SbAsSe3 (space group P-4m2), at 300 K
functional: ML-r²SCAN+rVV10
isochoric heat capacity: 1.52 MJ/(m³ K)

Ar(100) (Fm-3m) on top of HfO2(100) (P4_2/nmc)
functional: ML-r²SCAN+rVV10
shortest distance across: 3.22 Å